Neural-network predictions for real and hypothetical materials (not calculations)

Ir(110) contact on InN(11-20) by ML-r2SCAN+rVV10 with HSE06 band edges (remark: this method failed a lab check) → ΦBn -0.67 eV
Nd2Zr3N3 [P4/n], (001) surface by an ML model of the study of adsorption in HSE06 (starting from r2SCAN+rVV10's structures) → HSE06 adsorption energy of CO -3.03 eV
Ag(100)/single-layer WSi2N4 junction by ML-r2SCAN+rVV10 with HSE06 band edges (remark: this method failed a lab check) → ΦBn 0.61 eV
hexagonal Na8ZnO6 [No. 185] by ML-r2SCAN+U and HSE06 → high-frequency dielectric constant 2.77
Zn0.625Mg0.375S0.9375Te0.0625/In0.0625Al0.4375Ga0.5P0.75Sb0.25 interface, pseudomorphic on GaAs(110) by ML-HSE06 + SOC (remark: this method failed a lab check) → conduction band offset (In0.0625Al0.4375Ga0.5P0.75Sb0.25 relative to Zn0.625Mg0.375S0.9375Te0.0625) 0.11 eV
hexagonal Ca6FeCrN6 [No. 174], Se_i, defect formation energy minimized over growth conditions by ML-r2SCAN with HSE06 band edges (remark: further charges may be stable) → defect formation energy at mid-gap 3.49 eV
non-crystalline Se0.49Ag0.31Te0.2 by ML-r2SCAN with HSE06's shift (remark: a learned potential made the glass; this method failed a lab check) → estimated optical band gap (Tauc) 0.59 eV
non-crystalline Si0.7Nb0.26La0.04Ox by ML-DFT (r2SCAN) (remark: a learned potential made the glass) → static dielectric constant ε0 6.66
orthorhombic TaRh2Cu3 [No. 70] by ML-DFT (r2SCAN) → plasma frequency ωp 2.74 eV
orthorhombic TaCuCoPt [No. 47] by ML-DFT (r2SCAN) → estimated E_gap 0.00 eV
cubic MgMnGa2 [No. 225], (111) face by ML-DFT (r2SCAN) → WF 3.82 eV
monoclinic AgZnBSe3 [No. 4], (110) face by ML-r2SCAN+rVV10 → ionization potential 5.77 eV